- ZnB₂S₄ (001) in #111: ML-DFT-PBEsol E_vac − E_VBM 5.67 eV
- K₃YU₂Se₆ (100) in #12: ML-r²SCAN+rVV10 E_vac − E_VBM 2.43 eV
- V2O3(SO4)2 in R32, (02-21) surface: ML-DFT (r2SCAN) E_vac − E_VBM 8.67 eV
- CaSiCTe (100) in #64: ML-r²SCAN+rVV10 E_vac − E_VBM 5.09 eV
- Sr₂SbI (0001) in #166: ML-DFT (r2SCAN) E_vac − E_VBM 4.38 eV
- CuBa₂O₃ (31-1) in #12: ML-r²SCAN+U E_vac − E_VBM 3.37 eV
- AuSiP (10-11) in #160: ML-r²SCAN+rVV10 E_vac − E_VBM 5.63 eV
- La₁₄Ti₁₂O₄₅ (011) in #1: ML-DFT (r2SCAN) E_vac − E_VBM 5.93 eV
- LuF₃ (lutetium fluoride) in #194, (10-10)-oriented surface: ML-DFT (r2SCAN) E_vac − E_VBM 9.09 eV
- BaPuO₃ (barium plutonate) in #63, (010)-oriented surface: ML-DFT (r2SCAN) E_vac − E_VBM 2.73 eV
- IrO₃F₂ (110) in #2: ML-r²SCAN+rVV10 E_vac − E_VBM 7.80 eV
- Mg₂ZnS₃ (010) in #43: ML-DFT (r2SCAN) E_vac − E_VBM 6.63 eV